Surrogate-model predictions

Task: estimate the ML-r2SCAN+rVV10 result for CsCl-type TbMg(111) deposited on hexagonal Ti₂GaC(0001).
Answer: separation work 2.9 J m⁻²

Q: What does ML-r2SCAN+rVV10 give for I4/mmm Bi2O2Se(101) on I4/mmm Bi2O2Te(101)?
A: The separation work is 1.25 J m⁻².

Q: What does ML-r2SCAN+rVV10 give for Pt(111) on TiO2(100) (rutile structure) (remark: this method failed a lab check: a work of adhesion's change between two substrates)?
A: The ideal work of separation (W_sep) is 0.7 J m⁻².

Q: What does ML-r2SCAN+rVV10 give for Immm Na2PtO2(011) on R-3c Al2O3(0001)?
A: The separation work is 1.7 J m⁻².

Task: estimate the ML-r2SCAN+rVV10 result for hexagonal Nb₃Te₄(101̄0) deposited on cubic ZrO₂(111) (remark: this method failed a lab check: work of separation).
Answer: separation work 1.12 J m⁻²

Task: estimate the ML-r2SCAN+rVV10 result for hexagonal Mg(0001) deposited on hexagonal Y₅Ge₃(101̄0).
Answer: separation work 1.7 J m⁻²

Task: estimate the ML-r2SCAN+rVV10 result for cubic Rb₂Se(110) deposited on α-CaF₂(110).
Answer: separation work 0.66 J m⁻²

Task: estimate the ML-r2SCAN+rVV10 result for orthorhombic Pd₃B(110) deposited on bct In(110).
Answer: separation work 2.69 J m⁻²